Predictions of a model fitted to DFT for materials that may not exist (not first-principles results):

## Sr2Mg2As2O (C2/m), at 300 K
ML-DFT (r2SCAN) results
tunnelling percent of conductivity: 5.0

## ZrMoPt6 (P4/mmm)
ML-DFT (r2SCAN) results
absorption of a small sphere in water (400 to 700 nm): 7.65 μm²/μm³

## monoclinic Ca5Gd3Cu2Pt4 (C2/c)
ML-DFT (r2SCAN) results
resistivity times mean free path along worst axis: 41.3 ×10⁻¹⁶ Ω m²

## tetragonal Al3Ni (P4/mmm)
ML-DFT (r2SCAN) results
permittivity at 633 nm (ε2): 28.0